Surrogate-model predictions

When In on Al's site next to Sn on Al's site in alpha-Al2O3 (space group R-3c) is calculated with ML-predicted HSE06, the complex binding energy for total charge +1 is 0.03 eV.
We ran ML-estimated HSE06 on the nearest-neighbour configuration of the C_i defect and Li substituting for Hf in HfZrO4 (space group Pc) (an ordered alloy) and found that its binding energy evaluated at the host's own trapped hole's level is 1.56 eV.
We ran ML-HSE06 on a nearest-neighbor pair of an O interstitial and an extra, interstitial K atom in bixbyite In2O3 and found that its stabilization energy of the pair in K_i(+1) + O_i(-2) → K_i–O_i(-1) is 1.2 eV.
When a nearest-neighbor pair of an extra, interstitial gallium atom and an extra, interstitial iron atom in wurtzite GaN is calculated with ML-estimated HSE06, the complex binding energy for total charge +1 is 0.83 eV.
We ran ML-estimated HSE06 on a complex of one O atom in an interstitial position and the P_Sc substitutional defect at nearest-neighbour separation in bixbyite Sc2O3 and found that its binding energy (attraction positive) for P_Sc(+2) + O_i(+1) → P_Sc–O_i(+3) is -0.06 eV.
We ran ML-predicted HSE06 on the Y_Hf-V_Hf complex in hafnon, HfSiO4 and found that its binding energy (positive if they attract) (between neutral defects) is 1.05 eV.
When the nearest-neighbour configuration of one Nb atom in place of a host Zr atom and substitutional Mg on the Zr site in monoclinic ZrO2 is calculated with surrogate HSE06, the binding energy evaluated at the host's own trapped hole's level is -0.03 eV.
When the Ag_Zn-Hf_Zn pair in zincite (ZnO) is calculated with ML-HSE06, the association energy for Ag_Zn(-1) + Hf_Zn(+2) → Ag_Zn–Hf_Zn(+1) is 1.06 eV.
We ran ML-estimated HSE06 on the F_i defect immediately neighbouring C on the Hf sublattice in polar orthorhombic HfO2 and found that its binding energy (positive if they attract) (C_Hf(+1) + F_i(0) → C_Hf–F_i(+1)) is 1.23 eV.
We ran ML-predicted HSE06 on substitutional Ga on the Si sublattice paired with N on the Si site in zinc-blende SiGe (space group F-43m) (an ordered alloy) and found that its energy released by the reaction Ga_Si(-1) + N_Si(0) → Ga_Si–N_Si(-1) is 0.16 eV.
When Sc on the Ga site paired with Zn replacing a Ga atom in zinc-blende GaAs is calculated with surrogate HSE06, the binding energy at E_F = the conduction band's bottom is 0.01 eV.
When the Cr interstitial next to interstitial Cl in diamond cubic Si (space group Fd-3m) is calculated with estimated HSE06, the complex binding energy, Cl_i(0) + Cr_i(0) → Cl_i–Cr_i(0) is 1.07 eV.
When a single Cl atom replacing N paired with N occupying one B site at nearest-neighbour distance in h-BN (space group P63/mmc) is calculated with ML-HSE06, the charge-conserving binding energy for Cl_N(0) + N_B(-1) → Cl_N–N_B(-1) is 4.25 eV.
When iron on the germanium site paired with titanium on the germanium site in rutile GeO2 (space group P42/mnm) is calculated with ML-estimated HSE06, the binding energy for Fe_Ge(-1) + Ti_Ge(0) → Fe_Ge–Ti_Ge(-1) is 0.09 eV.
We ran estimated HSE06 on a K_i interstitial beside an O atom occupying a Cu site in Cu2O (space group Pn-3m) and found that its binding energy (positive if they attract) (O_Cu(0) + K_i(+1) → O_Cu–K_i(+1)) is 0.95 eV.
When Be on the Sn site paired with a Si_Sn substitution in rutile SnO2 (space group P42/mnm) is calculated with ML-predicted HSE06, the complex binding energy, Be_Sn(-1) + Si_Sn(0) → Be_Sn–Si_Sn(-1) is 0.61 eV.
We ran surrogate HSE06 on the first-neighbour pair formed by one Mg atom in place of a host Be atom and C substituting for O in alpha-BeO and found that its complex binding energy for total charge -2 is 0.56 eV.
When a complex of H in an interstitial position and vanadium in an interstitial position in 4H-silicon carbide is calculated with ML-predicted HSE06, the binding energy for H_{i}⁻¹ + vanadium_{i}⁰ ⇌ (H_{i}–vanadium_{i})⁻¹ (energy released on pairing) is 0.96 eV.
We ran estimated HSE06 on an interstitial Ni atom in the first coordination shell of an interstitial Cu atom in zinc-blende CdTe (space group F-43m) and found that its Fermi-level-dependent binding energy at the conduction band's bottom is 0.14 eV.
We ran ML-predicted HSE06 on the O_C-Sr_C pair in cubic diamond (C) and found that its association energy for O_C(+1) + Sr_C(0) → O_C–Sr_C(+1) is 5.39 eV.
When the Fe_Ga-N_i complex in monoclinic Ga2O3 is calculated with ML-HSE06, the binding energy (positive if they attract) (Fe_Ga(0) + N_i(0) → Fe_Ga–N_i(0)) is 0.28 eV.
We ran ML-predicted HSE06 on La at a site normally held by Y in the first coordination shell of Mg at a site normally held by Y in bixbyite Y2O3 and found that its binding energy, neutral complex from neutral partners is 0.23 eV.
We ran ML-HSE06 on a nearest-neighbor pair of a F_i interstitial and substitutional Ni on the Mo sublattice in bulk 2H-MoS2 and found that its pair binding energy at total charge -3 is -0.52 eV.
We ran ML-estimated HSE06 on substitutional Mg on the Al sublattice paired with an extra, interstitial Cr atom in wurtzite AlN and found that its binding energy (positive if they attract) (Fermi level at mid-gap) is 0.92 eV.
When a single Li atom replacing Si as a nearest neighbour of a single Sc atom replacing Si in α-quartz SiO2 is calculated with ML-predicted HSE06, the binding energy of the pair in charge state +1 is 2.57 eV.
We ran surrogate HSE06 on the B_In-Re_In pair in zinc-blende InP and found that its binding energy associated with B_In(0) + Re_In(0) → B_In–Re_In(0) is -0.02 eV.
We ran ML-estimated HSE06 on a N_O substitution paired with interstitial F in anatase TiO2 and found that its binding energy (positive if they attract) (N_O(-1) + F_i(-1) → N_O–F_i(-2)) is -0.01 eV.